Within ML-r²SCAN+rVV10, Fm-3m ZrN(100) on Fm-3m NaCl(100), fit 2 (remark: this method failed a lab check) is found to have an interface separation energy of 0.40 J/m2.
1L MoSe<sub>2</sub>/Bi(0001) was studied in ML-r²SCAN+rVV10 with HSE06 band edges (remark: this method failed a lab check), where its Schottky barrier Φ<sub>n</sub> equals 0.30 eV.